# Learned estimates of DFT results for materials that may not exist (not calculations)

Pt3Ba on amorphous Al2O3 with 2 O/nm² between them
functional: ML-r2SCAN meta-GGA
remark: a learned potential made the glass; this method failed a lab check
effective workfunction Φ$_{eff}$: 4.03 eV

MgPd on amorphous HfO2
functional: ML-r2SCAN meta-GGA
remark: a learned potential made the glass; this method failed a lab check
effective workfunction Φ$_{eff}$: 3.66 eV

Co$_{3}$Fe on a-ZrO$_{2}$
functional: ML-r2SCAN meta-GGA
remark: a learned potential made the glass; this method failed a lab check
effective workfunction Φ$_{eff}$: 4.35 eV

Bi$_{3}$Pt on a-Al$_{2}$O$_{3}$
functional: ML-r2SCAN meta-GGA
remark: a learned potential made the glass; this method failed a lab check
effective workfunction Φ$_{eff}$: 4.27 eV

WSn on a-ZrO$_{2}$
functional: ML-r2SCAN meta-GGA
remark: a learned potential made the glass; this method failed a lab check
effective workfunction Φ$_{eff}$: 4.34 eV

Cd$_{3}$Hf on a-ZrO$_{2}$
functional: ML-r2SCAN meta-GGA
remark: a learned potential made the glass; this method failed a lab check
effective workfunction Φ$_{eff}$: 3.72 eV

Mo$_{3}$Sc on a-Al$_{2}$O$_{3}$
functional: ML-r2SCAN meta-GGA
remark: a learned potential made the glass; this method failed a lab check
effective workfunction Φ$_{eff}$: 3.60 eV

crystalline Ni$_{3}$Ti on a-HfSiO$_{4}$, with 7 O/nm² at the interface
functional: ML-r2SCAN meta-GGA
remark: a learned potential made the glass; this method failed a lab check
effective workfunction Φ$_{eff}$: 4.97 eV

InZr on amorphous ZrO2
functional: ML-r2SCAN meta-GGA
remark: a learned potential made the glass; this method failed a lab check
effective workfunction Φ$_{eff}$: 3.77 eV

crystalline Hf$_{3}$W on a-ZrO$_{2}$
functional: ML-r2SCAN meta-GGA
remark: a learned potential made the glass; this method failed a lab check
effective workfunction Φ$_{eff}$: 3.58 eV

crystalline Re on a-HfSiO$_{4}$
functional: ML-r2SCAN meta-GGA
remark: a learned potential made the glass; this method failed a lab check
effective workfunction Φ$_{eff}$: 4.65 eV

largely disordered Ca$_{3}$Ir on a-ZrO$_{2}$
functional: ML-r2SCAN meta-GGA
remark: a learned potential made the glass; this method failed a lab check
effective workfunction Φ$_{eff}$: 3.51 eV

crystalline IrPd on a-HfO$_{2}$, with 2 O/nm² at the interface
functional: ML-r2SCAN meta-GGA
remark: a learned potential made the glass; this method failed a lab check
effective workfunction Φ$_{eff}$: 5.45 eV

Ag$_{3}$Co on a-SiO$_{2}$
functional: ML-r2SCAN meta-GGA
remark: a learned potential made the glass; this method failed a lab check
effective workfunction Φ$_{eff}$: 4.01 eV

Y$_{3}$Zr on a-HfO$_{2}$
functional: ML-r2SCAN meta-GGA
remark: a learned potential made the glass; this method failed a lab check
effective workfunction Φ$_{eff}$: 3.31 eV

CaGa on a-ZrO$_{2}$
functional: ML-r2SCAN meta-GGA
remark: a learned potential made the glass; this method failed a lab check
effective workfunction Φ$_{eff}$: 3.54 eV

crystalline Hf3VN4 on amorphous HfSiO4 with 2 O/nm² between them
functional: ML-r2SCAN meta-GGA
remark: a learned potential made the glass; this method failed a lab check
effective workfunction Φ$_{eff}$: 4.12 eV

Os3Y on amorphous HfSiO4
functional: ML-r2SCAN meta-GGA
remark: a learned potential made the glass; this method failed a lab check
effective workfunction Φ$_{eff}$: 3.85 eV

largely disordered BeTa on amorphous ZrO2 with 2 O/nm² between them
functional: ML-r2SCAN meta-GGA
remark: a learned potential made the glass; this method failed a lab check
effective workfunction Φ$_{eff}$: 3.67 eV

CoSn on amorphous ZrO2
functional: ML-r2SCAN meta-GGA
remark: a learned potential made the glass; this method failed a lab check
effective workfunction Φ$_{eff}$: 4.33 eV

largely disordered Al$_{3}$Ta on a-Al$_{2}$O$_{3}$
functional: ML-r2SCAN meta-GGA
remark: a learned potential made the glass; this method failed a lab check
effective workfunction Φ$_{eff}$: 3.69 eV

crystalline Mo$_{3}$ZrN$_{4}$ on a-Al$_{2}$O$_{3}$
functional: ML-r2SCAN meta-GGA
remark: a learned potential made the glass; this method failed a lab check
effective workfunction Φ$_{eff}$: 3.43 eV

PtCd on a-ZrO$_{2}$
functional: ML-r2SCAN meta-GGA
remark: a learned potential made the glass; this method failed a lab check
effective workfunction Φ$_{eff}$: 4.22 eV

largely disordered BaNi on a-Al$_{2}$O$_{3}$, with 7 O/nm² at the interface
functional: ML-r2SCAN meta-GGA
remark: a learned potential made the glass; this method failed a lab check
effective workfunction Φ$_{eff}$: 3.15 eV